compound & symmetry & theory & rigidity modulus [GPa] \\
\hline
triclinic Cl5GaHg2 & P-1, no. 2 & ML-r2SCAN+rVV10 & 6.8 \\
rhombohedral Ba24NiO32Sr7 & R3m, no. 160 & ML-r²SCAN & 35.7 \\
AlSn2GeTe4 & P2/m & ML-r2SCAN+rVV10 & 26.1 \\
hexagonal AuGaPr & P63mc, no. 186 & ML-r²SCAN & 35.8 \\